Formula & Symmetry & Functional & Remark & Net moment [μB per atom] \\
\hline
rhombohedral ZrSi₂N₄ & R3m, rhombohedral & ML-r²SCAN & - & 0.00 \\
RbK3U2Te6 & R-3m & ML-r²SCAN+rVV10 & - & 0.30 \\
TlICl & P4/mbm & ML-r²SCAN & - & 0.00 \\
hexagonal Ba₃MnIr₂O₉ & P6₃/mmc, hexagonal & ML-r²SCAN+U & - & 0.00 \\
rhombohedral Na₄PrAc₃S₈ & R3̄m, rhombohedral & ML-r²SCAN+rVV10 & 4f moments left out & 0.00 \\
monoclinic CsGaTeSe & C2/c, monoclinic & ML-r²SCAN+rVV10 & - & 0.00 \\
orthorhombic Sr₅Al₂Sb₆ & Pnma, orthorhombic & ML-r²SCAN+rVV10 & - & 0.00 \\
monoclinic Tl₃IrF₆ & P2₁/c, monoclinic & ML-r²SCAN & - & 0.00 \\
ZnSiB2S & P-6m2 & ML-r²SCAN & - & 0.00 \\
Na4Si2Ge2Ir3Rh & Pmm2 & ML-r²SCANh & - & 0.00 \\
Sr3Au2In7 & R-3m & ML-r²SCAN & - & 0.00 \\
PdPtTeO6 & P-31c & ML-r²SCAN & - & 0.00 \\
rhombohedral BaMnTi₂O₆ & R3, rhombohedral & ML-r²SCAN+U+rVV10 & - & 0.00 \\
cubic SrLaNi₄ & F4̄3m, cubic & ML-r²SCAN & - & 0.01 \\
GdCrTeO6 & P312 & ML-GGA-PBEsol & - & 0.00 \\
cubic Sc₃TaO & Pm3̄m, cubic & ML-GGA-PBEsol & - & 0.00 \\